A fitted model's guesses for materials that may not exist:

Q: What does ML-HSE06 give for BeP₈Te (space group P2₁/m)?
A: The estimated energy gap is 0.7 eV.